## Sc₂ZrO₅ in No. 36
ML-r²SCAN results
electron effective mass m*: 1.96 m_e

## BaHfWO₆ in No. 149
ML-r²SCAN results
electron effective mass m*: 2.27 m_e

## Ca₁₀(PO₄)₆Se in No. 147
ML-r²SCAN results
electron effective mass m*: 0.75 m_e

## HgZnSi₂As₃P in No. 146
ML-HSE06 with spin-orbit coupling where it matters, over all directions results
electron effective mass m*: 0.156 m_e

## TcZrTiO₆ in No. 102
ML-r2SCAN+U results
electron effective mass m*: 2.37 m_e

## C₂₄H₃₈Si₂ in No. 2
ML-r2SCAN+rVV10 results
electron effective mass m*: 4.6 m_e

## K₃NbO₄ in No. 42
ML-r²SCAN results
electron effective mass m*: 0.66 m_e

## Rb₂H₇P₃O₉ in No. 2
ML-r²SCAN results
electron effective mass m*: 2.8 m_e

## Rb₂PuBr₄Cl₂ in No. 12
ML-r2SCAN+rVV10 results
electron effective mass m*: 15.9 m_e

## H₂₇C₂₂N₇O₃F₁₄ in No. 15
ML-r2SCAN+rVV10 results
electron effective mass m*: 8.8 m_e

## SrCa₆Y₄Sb₃IO₂₄ in No. 2
ML-r²SCAN results
electron effective mass m*: 0.75 m_e

## CsRbNiI3Cl in P21212
ML-r2SCAN+U+rVV10 results
electron effective mass m*: 6.6 m_e

## TlCoPO4 in P21
ML-r2SCAN+U results
electron effective mass m*: 5.3 m_e

## Ga₂H₈OPI in No. 2
ML-r2SCAN+rVV10 results
electron effective mass m*: 0.82 m_e

## CuPd₂F₆ in No. 15
ML-r2SCAN+U results
electron effective mass m*: 10.1 m_e

## Na₂AgRuF₈ in No. 65
ML-r²SCAN results
electron effective mass m*: 6.1 m_e

## Mg2Al2Te4S in P-3m1
ML-r2SCAN+rVV10 results
electron effective mass m*: 0.35 m_e

## Sm₃Al₅O₁₂ in No. 230
ML-r²SCAN results
electron effective mass m*: 0.97 m_e

## CsKMnCl₄ in No. 11
ML-r2SCAN+U+rVV10 results
electron effective mass m*: 0.54 m_e

## AuC₃N₃H₆S₆ in No. 164
ML-r2SCAN+rVV10 results
electron effective mass m*: 0.99 m_e

## (CO₂)₂(SO₃) in No. 5
ML-r2SCAN+rVV10 results
electron effective mass m*: 5.8 m_e

## Cs₂MoO₂Se₂ in No. 15
ML-r2SCAN+rVV10 results
electron effective mass m*: 2.35 m_e

## Cd₁₀H₁₀SrO₈S₂ in No. 2
ML-r2SCAN+rVV10 results
electron effective mass m*: 0.34 m_e

## Li₈Cr₈Cl₇O₂₄F in No. 12
ML-r²SCAN results
electron effective mass m*: 9.3 m_e